C13H8BrNOS (P2_1) | ML-r2SCAN+rVV10 | hole mass 6.9 m_e
amorphous SiO2/HfO2 interface modified by an oxide layer of 50 at.% Dy and 50 at.% V on a cation basis | ML-r2SCAN meta-GGA (remark: a learned potential made the glass; this method failed a lab check; the HfO2 is largely crystalline) | threshold shift -0.222 V